Calculated results with some random noise added

One C atom in place of a host O atom and Sc on the Zr sublattice side by side in baddeleyite (ZrO2) was studied in approximate HSE06 (remark: C_O–Sc_Zr(+3) has rearranged away from the named sites; the host may rearrange around C_O(+4)), where its stabilization energy of the pair in C_O(+4) + Sc_Zr(-1) → C_O–Sc_Zr(+3) equals 1.94 eV.

Within approximate HSE06, a complex of a single H interstitial and one O atom in an interstitial position at nearest-neighbour separation in sapphire (Al2O3) is found to have a complex binding energy, H_i(+1) + O_i(+1) → H_i–O_i(+2) of 0.24 eV.

Within approximate HSE06, Si on the Hf sublattice as a nearest neighbour of N substituting for O in monoclinic HfO2 (remark: N_O–Si_Hf(+5) can rearrange into a lower defect) is found to have a complex binding energy, N_O(+4) + Si_Hf(+1) → N_O–Si_Hf(+5) of 2.16 eV.

The C-on-O substitution paired with a vacancy on the O sublattice at nearest-neighbour distance in Hf0.5Zr0.5O2 in hafnia's polar orthorhombic form, with Hf and Zr in alternate (001) planes was studied in approximate HSE06 (remark: the host may rearrange around C_O–v_O(+6); C_O–v_O(+6) may not be converged; the host may rearrange around C_O(+4)), where its energy gain upon C_O(+4) + v_O(+2) → C_O–v_O(+6) equals -0.33 eV.